Machine-learning estimates for possibly hypothetical materials (not simulated directly):

[ML-r2SCAN+U] PdSbF5·2H2O in Imma, orthorhombic (remark: without LO-TO splitting): maximum zone-center phonon frequency (no LO-TO splitting) = 3775 cm^-1
[ML-r2SCAN] PbSeS in P2_1/c, monoclinic: clamped-ion permittivity ε∞ computed with the r2SCAN functional = 11
[ML-r2SCAN] interface between CoLa and a-ZrO2, with 2 O/nm² at the interface (remark: a learned potential made the glass): unrelaxed Wad = 3.4 J/m^2
[ML-HSE06] FrOsF6 in R-3m: estimated band gap = 3.8 eV
[ML-r2SCAN] lutetium aluminum iridium oxide Lu2Al3IrO12 in Cmcm, orthorhombic: estimated band gap = 0.3 eV
[ML-r2SCAN] Ba2Rh6Y5 in I4/mmm: electrical resistivity at 300 K = 21 μΩ·cm
[ML-r2SCAN] La3Ag2In2 in C2/m, Ag and In on each other's sites, charge: 0: ΔE for site exchange of a nearby atom pair = 0.1 eV
[ML-r2SCAN] intermetallic CrCo4Ni (211) surface in P4/mmm, tetragonal: work function = 4.6 eV
[ML-r2SCAN+rVV10 with HSE06 band edges] zirconium selenide ZrSe3 in P2_1/m, monoclinic, Pt(Se) (remark: further charges may be stable): transition level ε(−/0) measured from the VBM = 0.7 eV
[ML-r2SCAN] TiAl2 on β-Ga2O3(010): interfacial energy γ = -0.9 J/m^2
[ML-r2SCAN+rVV10 with HSE06 band edges] monolayer WSSe (Se side down) on Tl(10-10) (remark: this method failed a lab check): barrier height ΦBn = 0.6 eV
[ML-r2SCAN+rVV10] amorphous As14Se86 (remark: a learned potential made the glass): Young's modulus = 12 GPa
[ML-HSE06] amorphous Se-Ge-Te-Si-Sb (24 at.% Ge, 22 at.% Te, 12 at.% Si and 6 at.% Sb, balance Se) (remark: a learned potential made the glass): estimated energy gap excluding band tails = 1.8 eV
[ML-r2SCAN] hafnium telluride HfTe2 in R-3m, rhombohedral, (0001) face: ΔE_CH3* (r2SCAN) = 1.4 eV
[ML-HSE06 + SOC] CdTe/Cd0.375Mg0.625Te on CdSe(001) (remark: this method failed a lab check): valence band lineup (CdTe measured from Cd0.375Mg0.625Te) = 0.5 eV
[ML-r2SCAN] Hf4ZrCu8Au24 in P63/mcm: ωp = 3.5 eV
[ML-r2SCAN with hybrid band edges] a-Ta0.6Be0.4O1.9 on GaN (remark: a learned potential made the glass; this method failed a lab check): electron injection barrier = 1.5 eV
[ML-r2SCAN+U] Ca4PtO6 in Cmcm, at 300 K: lattice thermal conductivity κl in the absence of isotopic disorder = 6 W/(m K)
[ML-r2SCAN+rVV10] PtHgZn in I4mm: shear modulus μ = 31 GPa
[ML-r2SCAN+rVV10 with HSE06 band edges] KAuO2(010)/AlP(110) heterointerface: valence band lineup (KAuO2 measured from AlP) = 1.1 eV
[ML-r2SCAN] tantalum boride TaB3 in Imma, orthorhombic, (010) face: surface energy γ = 2.7 J/m^2
[ML-HSE06 + SOC] InAlN (25% In)–CdZnO (6.25% Cd) heterointerface grown on Cd0.1875Zn0.8125O(10−10) (remark: this method failed a lab check): valence band lineup (In0.25Al0.75N measured from Cd0.0625Zn0.9375O) = -0.2 eV
[ML-r2SCAN] InSe2H (010) surface in Cc, monoclinic: ionization potential = 6.0 eV
[ML-r2SCAN] tin cadmium oxide SnCd2O3 in R-3m, rhombohedral (remark: without LO-TO splitting): maximum zone-center phonon frequency (no LO-TO splitting) = 557 cm^-1